Within ML-HSE06 + SOC, the Ga0.6875In0.3125P/In0.1875Al0.3125Ga0.5As interface on GaAs(001) is found to have an estimated second layer's gap of 1.5 eV.
the InAs/Al0.625Ga0.375As0.3125Sb0.6875 interface on GaP0.0625Sb0.9375(001) was studied in ML-HSE06 + SOC, where its estimated second layer's gap equals 1.3 eV.